- monoclinic In2Rb2As2O in C2/m, (10-1) slab: ML-r2SCAN+rVV10 VBM depth below vacuum 3.86 eV
- triclinic C14H21N3OS in P-1, (01-2) slab: ML-r2SCAN+rVV10 VBM depth below vacuum 5.12 eV
- monoclinic Cr2NbSb2PS12 in C2, (13-1) slab: ML-r²SCAN VBM depth below vacuum 5.77 eV
- cubic copper(I) chloride in Pa-3, (210) slab: ML-r2SCAN+rVV10 VBM depth below vacuum 5.10 eV
- ScIrSe3 in P21/m, (001) surface: ML-r2SCAN+D4 VBM depth below vacuum 5.55 eV
- Y2CdSe4 in Fd-3m, (100) surface: ML-r2SCAN+rVV10 VBM depth below vacuum 5.72 eV
- monoclinic barium aluminum hafnium oxide (BaAl2HfO6) in C2/c, (20-1) slab: ML-r²SCAN VBM depth below vacuum 6.00 eV
- orthorhombic CdSrNaSiO4F in Fmmm, (111) slab: ML-r²SCAN VBM depth below vacuum 5.09 eV
- rhombohedral Cd5Te4S in R3m, (11-20) slab: ML-r²SCAN VBM depth below vacuum 5.64 eV
- monoclinic TiTl2Br2Cl4 in C2/m, (310) slab: ML-r2SCAN+rVV10 VBM depth below vacuum 7.06 eV
- tetragonal Cd2AgBS4 in I-42m, (001) slab: ML-r2SCAN+rVV10 VBM depth below vacuum 5.43 eV
- rhombohedral KInSe2O8 in R-3, (0001) slab: ML-r²SCAN VBM depth below vacuum 6.67 eV
- monoclinic zinc gallium gold fluoride (Zn2GaAuF7) in P2_1/c, (010) slab: ML-r²SCAN VBM depth below vacuum 6.32 eV
- hexagonal magnesium sulfide in P6_3mc, (10-10) slab: ML-r²SCAN VBM depth below vacuum 6.63 eV
- Rb3Sb2Br9 in P-3m1, (10-12) surface: ML-r2SCAN+rVV10 VBM depth below vacuum 5.91 eV
- trigonal francium lead fluoride (Fr2PbF6) in P-3m1, (01-11) slab: ML-r²SCAN VBM depth below vacuum 8.52 eV
- monoclinic calcium gallium nitride (Ca3Ga3N5) in C2/c, (100) slab: ML-r²SCAN VBM depth below vacuum 3.30 eV
- trigonal gallium oxide in P3_121, (10-11) slab: ML-r²SCAN VBM depth below vacuum 7.59 eV
- Ba3PbHf2O9 in P-3m1, (0001) surface: ML-r²SCAN VBM depth below vacuum 4.57 eV
- monoclinic In2Po2O7 in C2/m, (11-1) slab: ML-PBEsol VBM depth below vacuum 5.75 eV
- tetragonal strontium scandium hafnium oxide (SrSc2Hf4O12) in P4/nbm, (110) slab: ML-r²SCAN VBM depth below vacuum 5.95 eV
- monoclinic thallium manganese zirconium selenide (Tl2MnZr2Se6) in C2/m, (001) slab: ML-r2SCAN+rVV10 VBM depth below vacuum 3.99 eV
- monoclinic KSbO2 in C2/c, (11-1) slab: ML-r²SCAN VBM depth below vacuum 4.26 eV
- orthorhombic germanium monoxide in Cmce, (001) slab: ML-r2SCAN+rVV10 VBM depth below vacuum 5.37 eV
- orthorhombic magnesium oxide in Cmmm, (011) slab: ML-r²SCAN VBM depth below vacuum 5.41 eV
- monoclinic tantalum vanadium bismuth oxide (TaV4BiO9) in P2_1, (102) slab: ML-r²SCAN VBM depth below vacuum 3.93 eV
- tetragonal potassium barium niobium oxide (KBa2Nb3O10) in P4/mmm, (102) slab: ML-r²SCAN VBM depth below vacuum 5.70 eV
- chalcopyrite BeGeN2, (110) slab: ML-r²SCAN VBM depth below vacuum 6.22 eV
- trigonal cesium yttrium iodide (Cs3Y2I9) in P-3m1, (10-11) slab: ML-r²SCAN VBM depth below vacuum 6.16 eV
- LaHfSbO5 in P2, (10-1) surface: ML-r2SCAN+rVV10 VBM depth below vacuum 5.51 eV
- orthorhombic indium aluminum arsenide (InAl3As4) in Pmn2_1, (010) slab: ML-r²SCAN VBM depth below vacuum 5.43 eV
- tetragonal strontium bismuth oxide (Sr4Bi2O) in I4/mmm, (001) slab: ML-r2SCAN+rVV10 VBM depth below vacuum 3.48 eV